Rough figures, taken from calculations and perturbed at random

- GaN, cadmium dopant on a gallium site complexed with a beryllium dopant on a gallium site (Cd_Ga–Be_Ga): approximate HSE binding energy (neutral pair from neutral constituents, energy cost of separating the pair) 0.04 eV
- AlN, lithium dopant on an aluminum site complexed with a gallium dopant on an aluminum site (Li_Al–Ga_Al): approximate HSE binding energy (Ga_Al (q = 0) + Li_Al (q = -2) -> (Ga_Al–Li_Al) (q = -2), energy cost of separating the pair) -0.52 eV
- 4H-SiC (#186), interstitial carbon complexed with an arsenic dopant on a silicon site (C_i–As_Si): approximate HSE binding energy (E_F at the VBM, energy cost of separating the pair) -1.39 eV
- ferroelectric orthorhombic HfO2, fluorine dopant on an oxygen site complexed with a carbon dopant on an oxygen site (F_O–C_O): approximate HSE trap level E_t − E_v (4+/2+) 2.52 eV
- β-Ga2O3 (C2/m), Ca on Ga's site next to Zn on Ga's site: approximate HSE (remark: the host may rearrange around Ca_Ga–Zn_Ga(+1)) trap level E_t − E_v (+/0) 0.2 eV
- low quartz (SiO2), oxygen vacancy complexed with a zirconium dopant on a silicon site (V_O–Zr_Si): approximate HSE binding energy (Zr_Si (q = -1) + V_O (q = 0) -> (Zr_Si–V_O) (q = -1), energy cost of separating the pair) 0.6 eV
- tetragonal SrTiO3, sodium dopant on a strontium site complexed with an aluminum dopant on a titanium site (Na_Sr–Al_Ti): approximate HSE (remark: sensitive to the host's soft mode; the perfect host can distort, which the reference lacks; the host may rearrange around Al_Ti–Na_Sr(0)) trap level E_t − E_v (0/2−) 1.2 eV
- wurtzite ZnO (P63mc), Cu on Zn's site next to Si on Zn's site: approximate HSE binding energy (neutral pair from neutral constituents, energy cost of separating the pair) 1.03 eV
- anatase TiO2 (#141), manganese diffusing interstitially, charge state +3, unpaired electrons: 4: approximate r²SCAN barrier to long-range migration in three dimensions 0.7 eV
- ordered crystalline InGaZnO4 (#10), vanadium diffusing interstitially, charge state +4, unpaired electrons: 1: approximate r²SCAN (remark: In r2SCAN a form with the displaced host atom further from the guest, or the host further rearranged, lies up to 0.4 eV below the lowest compact form) migration energy (E_m) parallel to [0 1 0] 1.35 eV
- ordered Hf0.5Zr0.5O2 (#7), oxygen vacancy complexed with a strontium dopant on a hafnium site (V_O–Sr_Hf), chemically ordered alloy: approximate HSE (remark: the host may rearrange around Sr_Hf–v_O(+2)) binding energy (Sr_Hf (q = 0) + V_O (q = +2) -> (Sr_Hf–V_O) (q = +2), energy cost of separating the pair) 0.73 eV
- β-Si3N4, oxygen at an interstitial site complexed with oxygen at an interstitial site (O_i–O_i): approximate HSE (remark: O_i–O_i can rearrange into a lower defect) trap depth E_c − E_t (0/−) 3.51 eV
- InP, oxygen dopant on a phosphorus site complexed with an oxygen dopant on a phosphorus site (O_P–O_P): approximate HSE trap level E_t − E_v (2+/0) 0.54 eV
- zinc-blende CdTe (F-43m), P on Te's site next to a vacancy of Te: approximate HSE (remark: the host may rearrange around P_Te–v_Te(-1)) binding energy (P_Te (q = -1) + V_Te (q = 0) -> (P_Te–V_Te) (q = -1), energy cost of separating the pair) 0.2 eV
- corundum (Al2O3), nitrogen dopant on an oxygen site complexed with a calcium dopant on an aluminum site (N_O–Ca_Al): approximate HSE (remark: Ca_Al–N_O(+5) may not be converged) binding energy (Ca_Al (q = +2) + N_O (q = +3) -> (Ca_Al–N_O) (q = +5), energy cost of separating the pair) 2.22 eV
- hexagonal BN (#194), sodium diffusing interstitially, charge state +1: approximate r²SCAN energy barrier for migration within the (0 0 1) plane 0.59 eV
- m-ZrO2, niobium dopant on a zirconium site complexed with a lanthanum dopant on a zirconium site (Nb_Zr–La_Zr): approximate HSE (remark: the host may rearrange around La_Zr–Nb_Zr(+2); the host may rearrange around La_Zr(+2)) binding energy (Fermi level at the host's own trapped hole's level, energy cost of separating the pair) 0.27 eV
- AlAs (F-43m), Fe migration by the interstitial mechanism, zinc-blende, charge 0, unpaired electrons: 2: approximate r²SCAN barrier to long-range migration in three dimensions 1 eV
- ZnTe, arsenic diffusing interstitially, charge state +1: approximate r²SCAN barrier to long-range migration in three dimensions 1.19 eV
- Si, phosphorus–vacancy pair (V_Si–P_Si): approximate HSE binding energy (neutral pair from neutral constituents, energy cost of separating the pair) 1.94 eV
- GaAs, copper diffusing interstitially, charge state +1: approximate r²SCAN barrier to long-range migration in three dimensions 0.33 eV
- MgO (Fm-3m), Ga on Mg's site next to Sc on Mg's site: approximate HSE binding energy (neutral pair from neutral constituents, energy cost of separating the pair) 1.64 eV
- Y2O3 (Ia-3), Ge migration by the vacancy mechanism, bixbyite, on Y's site, paired with a vacancy of Y, charge -2: approximate r²SCAN barrier to long-range migration in three dimensions 2.17 eV
- ordered zinc-blende In0.5Ga0.5As (#115), platinum diffusing interstitially, charge state +1, unpaired electrons: 1: approximate HSE (remark: The search reached its limit of time before it had tried every likely hop, so a lower path is likelier than usual) migration energy barrier E_mig (for transport at least along [1 -1 0]) 0.81 eV
- hexagonal La2O3, strontium dopant on a lanthanum site complexed with a hafnium dopant on a lanthanum site (Sr_La–Hf_La): approximate HSE binding energy (Hf_La (q = +1) + Sr_La (q = 0) -> (Hf_La–Sr_La) (q = +1), energy cost of separating the pair) 0.4 eV
- 2H-MoS2, hydrogen at an interstitial site complexed with the molybdenum vacancy (H_i–V_Mo): approximate HSE (remark: v_Mo–H_i(-3) may not be converged; v_Mo(-3) may not be converged) binding energy (E_F at the CBM, energy cost of separating the pair) 2.16 eV
- Cu2O (Pn-3m), Cl on O's site next to Mg on Cu's site: approximate HSE (remark: Cl_O–Mg_Cu(0) can rearrange into a lower defect; Cl_O–Mg_Cu can rearrange into a lower defect) trap level E_t − E_v (0/−) 1.84 eV